CuGdO₂ (space group P6₃/mmc, hexagonal) was studied in ML-HSE06, where its optical permittivity ε_opt equals 4.2.
SrAgBiS₃ (space group P2₁/m, monoclinic) was studied in ML-r²SCAN and r²SCAN+rVV10, where its optical permittivity ε_opt equals 7.5.
C₉H₁₂O₈Zn (space group P1̄, triclinic) was studied in ML-HSE06, where its optical permittivity ε_opt equals 2.7.
SrZnFeF₇ (space group P2₁/c, monoclinic) was studied in ML-HSE06, where its optical permittivity ε_opt equals 2.3.
CsCd2Br5 (space group P21/m) was studied in ML-r2SCAN, where its optical permittivity ε_opt equals 3.4.
Within ML-r²SCANh, SnCa₃Ti₄O₁₂ (space group P4/mmm, tetragonal) is found to have an optical permittivity ε_opt of 5.8.
ordered Ga₀.₇₅Al₀.₂₅Se (space group P6₃mc, hexagonal) was studied in ML-HSE06, where its optical permittivity ε_opt equals 6.4.
Within ML-r2SCAN, ZnSc₃Ga₅TiO₁₅ (space group C2/m, monoclinic) is found to have an ε_∞ (r2SCAN) of 4.1.
Within ML-HSE06, GaHfF6 (space group I4/mmm) is found to have an optical permittivity ε_opt of 2.1.
RbIrO4 (space group C2/c) was studied in ML-r2SCAN, where its ε_∞ (r2SCAN) equals 4.0.
Within ML-HSE06, Cs₃EuH₄SeO₈ (space group P2₁/c, monoclinic) is found to have an optical permittivity ε_opt of 2.6.
Within ML-r2SCAN, Be₂GeON₂ (space group P6₃mc, hexagonal) is found to have an ε_∞ (r2SCAN) of 4.3.
Mg4Sc3TlSe3S6 (space group Cm) was studied in ML-r2SCAN, where its optical permittivity ε_opt equals 6.3.
Ga₂AlAsS₃ (space group Cm, monoclinic) was studied in ML-r2SCAN, where its ε_∞ (r2SCAN) equals 6.3.
Within ML-HSE06, ordered Sr₀.₄Ca₀.₆AgSb (space group P2₁, monoclinic) is found to have an optical permittivity ε_opt of 13.
AuSbTeSe (space group P1, triclinic) was studied in ML-r2SCAN, where its optical permittivity ε_opt equals 18.
CsCuBeTe₂ (space group Pbcm, orthorhombic) was studied in ML-r2SCAN, where its ε_∞ (r2SCAN) equals 5.7.
Within ML-r2SCAN, Ba₃Na₂LiI₃O₁₂ (space group P1̄, triclinic) is found to have an optical permittivity ε_opt of 3.3.
Sr₂BiGaO₅ (space group Fmmm, orthorhombic) was studied in ML-HSE06, where its optical permittivity ε_opt equals 4.2.
MgFeO(PO₄) (space group P6̄, hexagonal) was studied in ML-HSE06, where its optical permittivity ε_opt equals 3.2.
Li₉La₃Si₂Sb₆P₂ (space group R3, rhombohedral) was studied in ML-r2SCAN, where its ε_∞ (r2SCAN) equals 12.
Within ML-r2SCAN, Si₁₉Te₈ (space group R3c, rhombohedral) is found to have an ε_∞ (r2SCAN) of 13.
FeGaO₃ (space group P6₃/mmc, hexagonal) was studied in ML-HSE06, on the structure from r²SCAN, where its HSE06 electronic dielectric constant equals 4.5.
Within ML-r²SCAN and HSE06, K₂In₂SnO₆ (space group C2/m, monoclinic) is found to have an optical permittivity ε_opt of 3.2.